Na2SeO4 (Cmcm) / ML-HSE / clamped-ion polarisability: 7 Å³ per formula unit
monoclinic PaEuRa2O6 (P21/c, no. 14) / ML-r²SCAN / E(VB) − E(VB−1) in the spin channel of the valence-band maximum: 0.00 eV
Ni7Ir3Cu2 (P-4m2) / ML-r²SCAN / lowest plasmon energy: 20 eV
film of cubic FeNi3(111) on cubic MgAl2O4(110) / ML-r²SCAN+rVV10 with HSE06 band edges (remark: this method failed a lab check) / p-type SBH: 4.0 eV